Calculated results with some random noise added

| Compound | Symmetry | Case | Theory | Remark | Result |
|---|---|---|---|---|---|
| rhombohedral YOF | - | interstitial P (P_i) diffusion, 5+ charge state | approximate r2SCAN | r2SCAN's barrier changed by -0.77 eV from the smaller supercell to the larger, so it may not be converged in the cell's size; In r2SCAN another form that isn't compact lies up to 0.1 eV below the one that the barrier counts from; In r2SCAN the search met a form with two or more host atoms on other elements' sites, 4.0 eV under the path's top; The r2SCAN search in 96 sites also met a path whose top is at only about 1.8 eV; The lowest form's or the saddle's largest moves, in the smaller cell and then in HSE06, add up to over 0.8 Å, so HSE06's value is less sure | migration barrier (within the (0 0 1) plane) 2.18 eV |
| 4H-SiC | P63mc | pair made of a Ti dopant on a Si site and antisite Si on the C sublattice (TiSi–SiC) | approximate HSE06 | - | transition level above valence band (+3/+1) -0.26 eV |
| ZrSiO4 | I41/amd | Pt migration by the interstitial mechanism, zircon-type, charge +2 | approximate HSE06 | - | migration barrier (along [0 0 1]) 1.37 eV |
| monoclinic ZrO2 | - | pair made of a Si dopant on a Zr site and an Al dopant on a Zr site (SiZr–AlZr) | approximate HSE06 | - | binding energy (positive if they attract) (Al_Zr(-1) + Si_Zr(0) → Al_Zr–Si_Zr(-1)) 0.99 eV |
| bixbyite In2O3 | - | pair made of a Ti dopant on an In site and a Sn dopant on an In site (TiIn–SnIn) | approximate HSE06 | - | binding energy (positive if they attract) (Sn_In(+1) + Ti_In(+1) → Sn_In–Ti_In(+2)) -0.39 eV |
| beta-Ga2O3 | - | pair made of a Li dopant on a Ga site and a Li dopant on a Ga site (LiGa–LiGa) | approximate HSE06 | Li_Ga–Li_Ga(-4) may not be converged | binding energy (positive if they attract) (Li_Ga(-2) + Li_Ga(-2) → Li_Ga–Li_Ga(-4)) -1.9 eV |
| rock-salt MgO | - | diffusion of the Sc_Mg-V_Mg complex, 1- charge state | approximate r2SCAN | - | migration barrier (in all three dimensions) 2.71 eV |
| α-Al2O3 | - | pair made of an Y dopant on an Al site and a Hf dopant on an Al site (YAl–HfAl) | approximate HSE06 | some electrons of Hf_Al–Y_Al(-3) may be the host's own; some electrons of Hf_Al(-2) may be the host's own | binding energy (positive if they attract) (Hf_Al(-2) + Y_Al(0) + e⁻ → Hf_Al–Y_Al(-3)) 0.93 eV |
| orthorhombic HfO2 | Pca21 | pair made of a missing O atom and a N dopant on an O site (VO–NO) | approximate HSE06 | a level of N_O–v_O may be missing | binding energy (positive if they attract) (N_O(-1) + v_O(+1) → N_O–v_O(0)) 0.33 eV |
| cubic C | Fd-3m | pair made of H in an interstitial position and substitutional Mg (H_i–Mg_C) | approximate HSE06 | - | binding energy (positive if they attract) (Fermi level at the valence band's top) 1.67 eV |
| zinc-blende SiGe | F-43m | P on Si's site next to a vacancy of Si, an ordered alloy | approximate HSE06 | P_Si–v_Si can rearrange into a lower defect; P_Si(+1) can rearrange into a lower defect | binding energy (positive if they attract) (P_Si(+1) + v_Si(-1) → P_Si–v_Si(0)) 0.68 eV |
| cubic Sc2O3 | - | pair made of a missing Sc atom and a Si dopant on a Sc site (VSc–SiSc) | approximate HSE06 | the host may rearrange around Si_Sc–v_Sc(+3); the host may rearrange around v_Sc(+2); a lower state of v_Sc(+2) may be missing | binding energy (positive if they attract) (Fermi level at the host's own trapped hole's level) 0.78 eV |
| quartz (SiO2) | P3221 | pair made of a Zr dopant on a Si site and a C dopant on an O site (ZrSi–CO) | approximate HSE06 | C_O–Zr_Si(+4) has rearranged away from the named sites; C_O–Zr_Si(+4) may not be converged; the host may rearrange around C_O–Zr_Si(+4); a lower state of C_O–Zr_Si(+4) may be missing | binding energy (positive if they attract) (C_O(+2) + Zr_Si(0) + 2 h⁺ → C_O–Zr_Si(+4)) 2.74 eV |
| zinc-blende CdTe | - | interstitial K (K_i) diffusion, 1+ charge state | approximate r2SCAN | - | migration barrier (in all three dimensions) 0.55 eV |
| zinc-blende InP | - | pair made of a missing P atom and a Si dopant on an In site (VP–SiIn) | approximate HSE06 | - | binding energy (positive if they attract) (Si_In(+1) + v_P(+1) → Si_In–v_P(+2)) -0.38 eV |
| SnO2 | P42/mnm | In migration by the vacancy mechanism, rutile, on Sn's site, paired with a vacancy of Sn, charge -5 | approximate HSE06 | r2SCAN's barrier changed by -0.46 eV from the smaller supercell to the larger, so it may not be converged in the cell's size; The guest and the vacancy have formal charges of one sign, so they may repel, and be kept together only by the definition | migration barrier (in all three dimensions) 2.59 eV |
| A-type La2O3 | - | pair made of a missing La atom and a Sr dopant on a La site (VLa–SrLa) | approximate HSE06 | Sr_La–v_La(+1) can rearrange into a lower defect; the host may rearrange around Sr_La–v_La(+1); a lower state of Sr_La–v_La(+1) may be missing; the host may rearrange around Sr_La–v_La(0) | transition level below conduction band (+1/0) 4.3 eV |
| InGaAs2 | P-4m2 | Si migration by the interstitial mechanism, ordered zinc-blende, charge +2 | approximate HSE06 | - | migration barrier (within the (0 0 1) plane) 0.35 eV |
| beta-Si3N4 | - | pair made of a missing Si atom and a C dopant on a Si site (VSi–CSi) | approximate HSE06 | the host may rearrange around C_Si–v_Si(-1); C_Si–v_Si can rearrange into a lower defect | transition level above valence band (0/-1) 1.76 eV |
| diamond cubic Si | Fd-3m | pair made of a vacancy and substitutional Sb (VSi–SbSi) | approximate HSE06 | the host may rearrange around v_Si(-2) | binding energy (positive if they attract) (Sb_Si(+1) + v_Si(-2) + e⁻ → Sb_Si–v_Si(-2)) 1.74 eV |
| orthorhombic YF3 | - | interstitial Si (Si_i) diffusion, neutral charge state | approximate r2SCAN | - | migration barrier (along [0 1 0]) 0.55 eV |
| monoclinic InGaZnO4 | P2/m | pair made of antisite Zn on the Ga sublattice and antisite Zn on the Ga sublattice (ZnGa–ZnGa), an ordered alloy | approximate HSE06 | - | binding energy (positive if they attract) (between neutral defects) 0.12 eV |
| zinc-blende ZnSe | - | interstitial Ca (Ca_i) diffusion, 2+ charge state | approximate r2SCAN | - | migration barrier (in all three dimensions) 1.04 eV |
| zinc-blende GaAs | F-43m | pair made of a Sn dopant on a Ga site and a Se dopant on an As site (SnGa–SeAs) | approximate HSE06 | - | binding energy (positive if they attract) (Se_As(+1) + Sn_Ga(+1) + 2 e⁻ → Se_As–Sn_Ga(0)) 0.2 eV |
| rhombohedral LaAlO3 | - | pair made of a missing O atom and a Hf dopant on an Al site (VO–HfAl) | approximate HSE06 | - | binding energy (positive if they attract) (between neutral defects) 0.43 eV |
| GaN | P63mc | As migration by the interstitial mechanism, wurtzite, charge -1 | approximate HSE06 | In r2SCAN a form with the displaced host atom further from the guest, or the host further rearranged, lies up to 0.3 eV below the lowest compact form | migration barrier (within the (0 0 1) plane) 1.88 eV |
| rock-salt TaC | - | diffusion of the Pd_Ta-V_Ta complex | approximate r2SCAN | The lowest form has the vacancy as far from the guest as the definition allows, so they may repel, and be kept together only by the definition | migration barrier (in all three dimensions) 4.73 eV |
| zircon-type HfSiO4 | - | pair made of H in an interstitial position and a B dopant on a Si site (H_i–B_Si) | approximate HSE06 | - | binding energy (positive if they attract) (B_Si(-1) + H_i(+1) → B_Si–H_i(0)) 1.26 eV |
| tetragonal SrTiO3 | I4/mcm | pair made of a missing Sr atom and a F dopant on an O site (VSr–FO) | approximate HSE06 | sensitive to the host's soft mode; the perfect host can distort, which the reference lacks; the host may rearrange around v_Sr(0) | binding energy (positive if they attract) (between neutral defects) 2.44 eV |
| HfZrO4 | Pc | Y on Hf's site next to Y on Hf's site, an ordered alloy | approximate HSE06 | the host may rearrange around Y_Hf–Y_Hf(+2); the host may rearrange around Y_Hf(+1) | binding energy (positive if they attract) (Y_Hf(+1) + Y_Hf(+1) → Y_Hf–Y_Hf(+2)) 0.45 eV |
| 2H-MoS2 | P63/mmc | pair made of a P dopant on a S site and a P dopant on a S site (PS–PS) | approximate HSE06 | P_S–P_S(0) has its parts in two layers | binding energy (positive if they attract) (P_S(-1) + P_S(-1) + 2 h⁺ → P_S–P_S(0)) 0.99 eV |
| diamond-cubic Ge | - | pair made of a vacancy and substitutional P (VGe–PGe) | approximate HSE06 | - | binding energy (positive if they attract) (P_Ge(+1) + v_Ge(-1) → P_Ge–v_Ge(0)) 0.84 eV |